Estimated by a model fitted to DFT

{"formula": "Pm-3m KZnF3(100) on F-43m InAs(100)", "xc": "estimated r2SCAN+rVV10", "work of separation (WoS) [J/m²]": 0.7}
{"formula": "Fm-3m Cu(110) on Cmc21 WP2(111)", "xc": "estimated r2SCAN+rVV10", "work of separation (WoS) [J/m²]": 2.8}
{"formula": "BaPd(010) (Cmcm)/NdBO3(101) (Pnma)", "xc": "estimated r2SCAN+rVV10", "remark": "this method failed a lab check: work of separation", "work of separation (WoS) [J/m²]": 0.7}
{"formula": "Ge2As2Te5(0001) (P-3m1)/GaS(0001) (P63/mmc)", "xc": "estimated r2SCAN+rVV10", "work of separation (WoS) [J/m²]": 0.2}